Please note that all values here are machine-learned estimates of the indicated method's results, not actual calculations or measurements. Some random noise has been added.

Result for the Bi_P substitutional defect immediately neighbouring the Cl interstitial in zinc-blende GaP, surrogate HSE06 level, pair stabilization energy (energy saved by combining two neutral defects into a neutral complex): about 0.6 eV.
Within the surrogate HSE06 approximation, the pairwise binding energy for substitutional Ru on the Al site adjacent to one Y atom in place of a host Al atom in θ-Al2O3 (remark: all defects neutral) takes the value 0.4 eV.
For a system consisting of an extra Ta atom between lattice sites immediately neighbouring the Co_Si substitutional defect in orthorhombic Si2N2O, the surrogate HSE06 pair dissociation energy (energy needed to split the neutral pair into isolated neutral defects) is about 6.9 eV.
Within the surrogate HSE06 approximation, the defect binding energy (pair and separate parts all uncharged, positive means bound) for Al at an interstitial site and a single F atom replacing S side by side in bulk 2H-WS2 takes the value 0.72 eV.
At the surrogate HSE06 level, the pair dissociation energy (energy needed to split the neutral pair into isolated neutral defects) for the Au_i defect next to a single W interstitial in crystalline InGaZnO4, with Ga and Zn ordered in rows is 1.14 eV.
What does surrogate HSE06 give for the pair binding energy (energy of the isolated neutral defects minus that of the neutral pair) of an interstitial Cu atom next to Hf at an interstitial site in bulk 2H-WS2? 0.26 eV.
Density functional theory with surrogate HSE06 puts the defect binding energy (pair and separate parts all uncharged, positive means bound) for the first-neighbour pair formed by one Pd atom in an interstitial position and the Ni interstitial in 3C-SiC at 2.32 eV.
In the case of one B atom adsorbed on the sheet and the Se monovacancy on neighbouring sites in monolayer WSe2, the neutral-state binding energy from surrogate HSE06 is 3.36 eV.
Surrogate HSE06 pairing energy (isolated neutral defects minus neutral pair, positive if bound) for one Ca atom in place of a host Sc atom directly beside a vacancy left by a missing O atom in Sc2O3 (Ia-3): about 4.27 eV.
Note that the surrogate HSE06 neutral complex binding energy for WS2 (P63/mmc) containing the Bi_S substitutional defect and Fe at a site normally held by W as nearest neighbours is 1.3 eV.
